These calculated values have been blurred a little, so none is exact

ferroelectric orthorhombic HfO2, Si–Si defect pair (SiHf–SiHf) / approximate HSE06 / binding energy (positive if they attract) (Si_Hf(-1) + Si_Hf(-1) → Si_Hf–Si_Hf(-2)) 1.75 eV
alpha-quartz SiO2 in P3_221, F–vacancy defect pair (FO–VSi) / approximate HSE06 / binding energy (positive if they attract) (F_O(+1) + v_Si(0) → F_O–v_Si(+1)) 3.18 eV
monoclinic ZrO2, Ga–vacancy defect pair (GaZr–VO) / approximate HSE06 / binding energy (positive if they attract) (between neutral defects) 3.55 eV
zinc blende GaAs in F-43m, Be–H defect pair (Be_{Ga}–H_{i}) / approximate HSE06 / binding energy (positive if they attract) (Fermi level at the conduction band's bottom) -0.31 eV